A fitted model's guesses for materials that may not exist:

compound & space group & functional & ρ$_0$ × λ [×10⁻¹⁶ Ω m²] \\
\hline
intermetallic Mg$_2$La & R$\bar{3}$m, #166 & ML-r²SCAN & 19.6 \\
PoTe$_3$ & Cmcm, #63 & ML-r²SCAN+rVV10 & 11.1 \\